ML estimates for real and hypothetical materials

Formula; Symmetry; Functional; Remark; Highest-frequency Γ mode without LO–TO splitting [cm^-1]
CaY₄Te₆Pt₂O; #162; ML-DFT-r2SCAN; without LO-TO splitting; 368
HYbZr₂O₆; #31; ML-r²SCANh; without LO-TO splitting; 2949
OsTl₂O₅; #176; ML-DFT-r2SCAN; without LO-TO splitting; 879
InTi₂C; #8; ML-DFT-r2SCAN; without LO-TO splitting; 636
Sr2SnN2; Cmce; ML-DFT-r2SCAN; without LO-TO splitting; 564
C₆H₉N₇O₃; #2; ML-DFT-HSE06; without LO-TO splitting; 3455
TaSc₂SbS₂O₆; #14; ML-r²SCAN+rVV10; without LO-TO splitting; 811
In₂OSeS; #1; ML-r²SCAN+rVV10; without LO-TO splitting; 576
Gd2Pt2O7; Fd-3m; ML-DFT-r2SCAN; without LO-TO splitting; 667
ZnP₂O₄; #135; ML-HSEsol; without LO-TO splitting; 1101
Be₄MgCaP₄; #164; ML-DFT-r2SCAN; without LO-TO splitting; 553
Al₆MgSiAs₈; #113; ML-r²SCAN+rVV10; without LO-TO splitting; 422